A fitted model's guesses for materials that may not exist (not simulated directly):

Formula, Space group, Case, Theory, Migration barrier [eV]
HfK2O12Te3, "R-3m, No. 166", "Hf vacancy migration, ion charge: 2, path: the easiest", ML-r²SCAN on a learned potential's paths, 3.1
CoO3Sr, "P63/mmc, No. 194", "O vacancy migration, ion charge: -2, path: the easiest", ML-HSE06 on a learned potential's paths, 1.1
MgO6Ta2, "Pnma, No. 62", "O vacancy migration, ion charge: -2, path: the easiest", ML-r²SCAN on a learned potential's paths, 1.0
LuP3Zn3, "P212121, No. 19", "Lu hopping between interstitial positions, ion charge: 1, path: the easiest", ML-r²SCAN+rVV10 on a learned potential's paths, 1.4
Bi2O11PtSrZr2, "Pma2, No. 28", "O vacancy migration, ion charge: -2, path: the easiest", ML-r²SCAN on a learned potential's paths, 0.9
Ba3IrLiO6, "C2/c, No. 15", "O vacancy migration, ion charge: 1, path: the easiest", ML-r²SCAN on a learned potential's paths, 1.2
MgSe, "P21/c, No. 14", "Mg hopping between interstitial positions, ion charge: 2, path: the easiest", ML-r²SCAN on a learned potential's paths, 0.6
ScTi2Ge3Au, I4/mcm, "Ti migration by the vacancy mechanism, path: the easiest", ML-r²SCAN on a learned potential's paths, 1.9